| compound | symmetry | case | method | remark | result |
|---|---|---|---|---|---|
| C36H12F4N4 | P-1 | neutral N vacancy, N-rich | ML-r2SCAN+rVV10 | - | energy of formation 2.4 eV |
| orthorhombic Rb2SiSeS2 | Imm2 | (010) surface plane, from the bulk band edges | ML-DFT-r2SCAN | - | ionisation energy 4.1 eV |
| cubic PbS(100) on half-Heusler ZrCoBi(110) | - | - | ML-r2SCAN+rVV10 | this method failed a lab check | work of separation 1.5 J m⁻² |
| 1L HfS2 on a Ta(100) electrode | - | - | ML-r2SCAN+rVV10 with HSE06 band edges | this method failed a lab check | φBn 0.5 eV |
| R-3 Y6WO12(11-20) on Fm-3m K2Te(110) | - | - | ML-r2SCAN+rVV10 | this method failed a lab check | work of separation 0.8 J m⁻² |
| orthorhombic CdK2CsBr5 | Immm | - | ML-r2SCAN+rVV10 | - | CBM effective mass 0.5 mₑ |
| amorphous Ti91Al6Si3 oxynitride with 18% N | - | - | ML-r2SCAN+rVV10 | a learned potential made the glass | volumetric mass density 4.0 g/cm³ |
| GaAs/InxGa1−xP (x = 0.75) heterostructure, pseudomorphic on GaAs(110) | - | - | ML-HSE06+SOC | this method failed a lab check | conduction-band offset (In0.75Ga0.25P minus GaAs) 0.0 eV |